PtCuAu2 (I4mm, no. 107) by ML-r²SCAN → ε_2^inter(3 eV) 10.0
YHf3Mg3Bi2 (R3, no. 146) by ML-r²SCAN → ε_2^inter(3 eV) 16.9
Sc2Ni2Sn (C2/c) by ML-r²SCAN → ε_2^inter(3 eV) 13.3
Hf3PdCu2Al3 (P-62m) by ML-r²SCAN → ε_2^inter(3 eV) 13.0
LaTmSc2Pt8 (P63/mmc) by ML-r²SCAN → ε_2^inter(3 eV) 16.1
Ca4CoGa12 (Im-3m, no. 229) by ML-r²SCAN → ε_2^inter(3 eV) 12.2
Y2Pt2In (I4/mmm, no. 139) by ML-r²SCAN → ε_2^inter(3 eV) 10.8
Y3Pt2Si3 (Pbam) by ML-r²SCAN → ε_2^inter(3 eV) 12.2
LaMg2AuAl (I4mm, no. 107) by ML-r²SCAN → ε_2^inter(3 eV) 7.58
SrTb5 (Cm, no. 8) by ML-r²SCAN → ε_2^inter(3 eV) 9.4
SrPd2GaSn (P4/nmm, no. 129) by ML-r²SCAN → ε_2^inter(3 eV) 4.55
Mg2GaN (R-3m, no. 166) by ML-r²SCAN → ε_2^inter(3 eV) 6.25